| Formula | Functional | Remark | Young's modulus [GPa] |
|---|---|---|---|
| Hf16.2Sn15.2Ga2.4O66.3 glass | ML-r2SCAN+rVV10 | a learned potential made the glass | 137 |
| Si21.7P5.5B4.8Li2.4O65.6 glass | ML-r2SCAN+rVV10 | a learned potential made the glass | 55 |
| silicon-antimony-selenium glass (12 at.% Si, 18 at.% Sb and 70 at.% Se) | ML-r2SCAN+rVV10 | a learned potential made the glass | 15.4 |
| amorphous Si51C38H6N5 at 2.078 g/cm³ | ML-r2SCAN+rVV10 | a learned potential made the glass | 126 |